Machine-learning estimates, not calculations

monoclinic HfO2 (space group P21/c), Re on Hf's site next to Si on Hf's site by ML-estimated HSE06 → binding energy for Re_Hf[-2] + Si_Hf[-2] -> (Re_Hf–Si_Hf)[-4] (positive if bound) -0.56 eV
HfZrO4 (space group Pc), S on O's site next to interstitial Na, an ordered alloy by surrogate HSE06 → binding energy for Fermi level at the host's own trapped hole's level (positive if bound) -1.03 eV
monoclinic zirconium dioxide, defect pair of a barium atom occupying a zirconium lattice site and a scandium atom occupying a zirconium lattice site (Ba_Zr–Sc_Zr) by surrogate HSE06 → binding energy for Ba_Zr[+1] + Sc_Zr[-1] -> (Ba_Zr–Sc_Zr)[0] (positive if bound) 0.92 eV
theta-Al2O3 (space group C2/m), interstitial Cu next to interstitial F by surrogate HSE06 → binding energy for neutral defects (positive if bound) 5.69 eV
alpha-quartz silica, defect pair of a sodium atom occupying a silicon lattice site and a sulfur atom occupying an oxygen lattice site (Na_Si–S_O) by ML-HSE06 → binding energy for neutral defects (positive if bound) 4.66 eV
monoclinic gallium(III) oxide, defect pair of an indium atom occupying a gallium lattice site and a potassium interstitial defect (In_Ga–K_i) by estimated HSE06 → binding energy for EF at midgap (positive if bound) 0.06 eV
diamond cubic Si (space group Fd-3m), interstitial F next to interstitial Mn by ML-predicted HSE06 → binding energy for EF at midgap (positive if bound) 0.87 eV
beta-silicon nitride, defect pair of a magnesium atom occupying a silicon lattice site and a zirconium atom occupying a silicon lattice site (Mg_Si–Zr_Si) by ML-estimated HSE06 → binding energy for neutral defects (positive if bound) 0.55 eV